This document contains no calculations or measurements, only machine-learned estimates of what each named method would give. Some random noise has been added.

Using ML-r2SCAN+rVV10, we find that the work of adhesion (energy per area to part the interface into relaxed surfaces, leaving the impurity where the energy is lower) for the Pb(111)/AlPO4(10-12) (berlinite structure) stack with 9.6e14 atoms/cm² of B between the layers (remark: this method failed a lab check: a work of adhesion's change between two substrates) is 0.31 J/m2.
ML-HSE06 predicts the pair dissociation energy (energy needed to split the neutral pair into isolated neutral defects) for H at an interstitial site directly beside substitutional In on the Ge site in germanium to be 1.4 eV.
Result for orthorhombic Si2N2O with a single Cr atom replacing N sitting right next to a single H interstitial, ML-HSE06 level, neutral-pair binding energy (positive when the pair is more stable than its separate neutral parts): 3.67 eV.
For the CuAu(101)-on-rock salt-type TaC(001) interface carrying P at a dose of 3.8e14 cm^-2 (remark: not checked against measurements), ML-r2SCAN gives the separation energy per unit area (after relaxation, impurity kept on the side that minimizes the energy) as 0.97 J/m2.
What does ML-r2SCAN give for the work of adhesion (energy per area to part the interface into relaxed surfaces, leaving the impurity where the energy is lower) of an interface holding F at an areal density of 3.4 nm^-2 between Ag(111) and Hf-ended HfB2(0001) (aluminium diboride structure) (remark: not checked against measurements)? 1.86 J/m2.
In the ML-r2SCAN description of one Zr atom in an interstitial position at the boundary between SiGe(001) and a film of LaTe (remark: an idealized interface), the interface segregation energy is -1.5 eV.
For a monovacancy with three S and one Al substituted in its first shell in Ge (Fd-3m), we find the ML-HSE06 overall cluster binding energy (all species neutral, positive when more stable than the fully separated parts) to be about 6.7 eV.
The ML-HSE06 data give the binding energy (energy released when two neutral defects form a neutral pair) for B at an interstitial site in the first coordination shell of the Se_O substitutional defect in LaAlO3 as 0.5 eV.
What does ML-HSE06 give for the trapping energy (energy released when the neutral cluster binds one more neutral interstitial) of N at an interstitial site held at the Sb3V cluster in germanium? 1.63 eV.
The ML-HSE06 data give the binding energy (energy released when two neutral defects form a neutral pair) for SnO2 (P42/mnm) containing one Pt atom in an interstitial position and N at an interstitial site as nearest neighbours as 3.7 eV.
The ML-HSE06 result for the pair dissociation energy (energy needed to split the neutral pair into isolated neutral defects) of the 1NN complex of one N atom in place of a host P atom with F on the P sublattice in zinc-blende GaP is 0.7 eV.
What does ML-HSE06 give for the pair binding energy (energy of the isolated neutral defects minus that of the neutral pair) of the nearest-neighbour pair of an interstitial H atom and the S_Si substitutional defect in SiGe, ordered as zinc blende (the real alloy is random)? 1.72 eV.
With exchange and correlation described by ML-HSE06, the pair stabilization energy (energy saved by combining two neutral defects into a neutral complex) for SiGe containing the V_Ge defect and Li on the Si sublattice as nearest neighbours is 1.70 eV.
Within ML-HSE06, the defect-defect binding energy for one Co atom in an interstitial position directly beside the Bi_O substitutional defect in Ga2O3 (C2/m) (remark: all defects neutral) comes to 1.86 eV.
